* CoGaGe2 in R-3m: ML-r2SCAN E_f 0.04 eV per atom
* Nb3NiAg in R-3m: ML-r2SCAN E_f 0.04 eV per atom
* NaBi15O8F32 in P1: ML-r²SCAN+rVV10 E_f -2.37 eV per atom
* Th₄O in P-3m1: ML-r2SCAN E_f -1.02 eV per atom